Estimated by a model fitted to DFT

Formula	Theory	Remark	W_sep [J/m^2]
CoGa₃(100) on TaN(101̄0) [P6̄m2]	estimated r2SCAN+rVV10	-	1.7
Cu(111) on SrMg₂As₂(0001)	estimated r2SCAN+rVV10	this method failed a lab check: work of separation	1.4
Zr(0001)–lithiophosphate-type Li₃PO₄(110) interface	estimated r2SCAN+rVV10	this method failed a lab check: a work of adhesion's change between two substrates	0.9
Sc(0001) on Ta-ended TaB2(0001) (aluminium diboride structure)	estimated r2SCAN+rVV10	this method has passed no lab check, and failed one on pairs that react	3.7
Sc₃InN(110) on Mo₂N(001)	estimated r2SCAN+rVV10	-	2.4
P4/mmm CoPt(100) on Fm-3m Yb(100)	estimated r2SCAN+rVV10	-	3.9
Fe₂B(001) on ZrC(100)	estimated r2SCAN+rVV10	-	3.3
Nb₂GaC(0001) on Zr₂N₂S(0001)	estimated r2SCAN+rVV10	this method failed a lab check: work of separation	3.6